Output of a DFT surrogate for materials that may not exist (not calculations).

* Ba2PdBi3 (space group Pmm2): ML-r2SCAN vibrational free energy at 600 K -288 meV per atom
* Ca31NiS32 (space group Pm-3m): ML-r²SCAN+U vibrational free energy at 600 K -122 meV per atom
* BaYCuS3 (space group Cmcm): ML-r²SCAN+rVV10 vibrational free energy at 600 K -155 meV per atom
* TiAg3 (space group Pm-3m): ML-r2SCAN vibrational free energy at 600 K -197 meV per atom
* SrBaGe (space group Pnma): ML-r2SCAN vibrational free energy at 600 K -253 meV per atom
* KSiSbS5 (space group Pbam): ML-r²SCAN+rVV10 vibrational free energy at 600 K -136 meV per atom
* YSeF (space group P4/nmm): ML-r2SCAN vibrational free energy at 600 K -136 meV per atom
* Zr2InN (space group R-3m): ML-r2SCAN vibrational free energy at 600 K -118 meV per atom
* Zr5MnGa3Pd2 (space group P6_3/mcm): ML-r2SCAN vibrational free energy at 600 K -175 meV per atom
* Sr3CuTePS5 (space group P-1): ML-r²SCAN+rVV10 vibrational free energy at 600 K -157 meV per atom
* Cs3NbTe4 (space group I-43m): ML-r²SCAN+rVV10 vibrational free energy at 600 K -288 meV per atom
* Ba7CaPd2O12 (space group R32): ML-r2SCAN vibrational free energy at 600 K -102 meV per atom
* LiInO2 (space group I-42d): ML-r²SCAN+rVV10 vibrational free energy at 600 K -47 meV per atom
* CuAl3Se5 (space group P1): ML-r²SCAN+rVV10 vibrational free energy at 600 K -142 meV per atom
* Ba2Ce3S8 (space group C2/m): ML-r²SCAN+rVV10 vibrational free energy at 600 K -164 meV per atom
* KCoRhF6 (space group P312): ML-r²SCAN+U vibrational free energy at 600 K -95 meV per atom